A neutral Al vacancy defect (VAl) in Al3 Fe1 Sb4 (space group #115) (at the Al-rich extreme) was studied in ML-r2SCAN+rVV10, where its formation energy equals 2.2 eV. Ba1 Bi1 O6 Sr1 Y1 (space group #216) was studied in ML-r2SCAN, where its mean κ_lat at room temperature with no phonon–isotope scattering (r2SCAN phonon BTE) equals 1.6 W/(m·K). Within ML-r2SCAN, the (001) surface plane of Ge1 Te2 Th3 (space group #70) is found to have an E_ads(H) from r2SCAN of -0.4 eV. GaN (101̄0) with a PtPb₄ overlayer was studied in ML-r2SCAN with HSE06 band edges (remark: this method failed a lab check), where its electron barrier height equals 1.3 eV. a cubic Ir (111) contact on cubic SnTe (100) was studied in ML-r2SCAN+rVV10 with HSE06 band edges (remark: this method failed a lab check), where its electron barrier height equals 0.3 eV. Li3Ti3V5Co8P8 (space group Pmm2) was studied in ML-GW (G0W0@r2SCAN), where its predicted E_gap equals 0.4 eV. Within ML-r2SCAN, KTlBiF6 (space group Pmmm) is found to have a predicted E_gap of 2.2 eV. Gd2 O12 Ti3 (space group #70) was studied in ML-r2SCAN, where its predicted E_gap equals 2.3 eV. Au2 Ca6 Ni4 Sr3 (space group #12) was studied in ML-r2SCAN, where its modulus of rigidity equals 14 GPa. Within ML-r2SCAN, H6 O6 Rb3 Tl1 (space group #167) is found to have a predicted E_gap of 2.7 eV. Within ML-r2SCAN+rVV10 with HSE06 band edges, an I dopant on a Te site (ITe) in Au1 Ba1 La1 Se2 Te1 (space group #63) (under the most favorable growth conditions for the defect) (remark: further charges may be stable) is found to have a formation energy with the Fermi level at midgap of 1.1 eV. Within ML-r2SCAN, ScCrV5S8 (space group P1) is found to have a bulk modulus K of 81 GPa. Within ML-r2SCAN+rVV10, amorphous Si48Al30Ca22 oxide (remark: a learned potential made the glass) is found to have a per-atom formation energy of -3.2 eV atom⁻¹. Within ML-HSE06, amorphous Ga₂₁Si₉As₃₅Te₂₇Se₈ (at.%) (remark: a learned potential made the glass) is found to have a predicted band gap excluding tail states of 1.8 eV. Within ML-RPBE, the (11̄0) surface plane of Co1 Pd7 Ru8 (space group #2) is found to have a RPBE ΔE_ads(*N) of -0.5 eV. Within ML-r2SCAN, the (21̄1̄3) surface plane of F6 Ni1 Sn1 (space group #148) is found to have an ionization potential (IP) of 8.7 eV.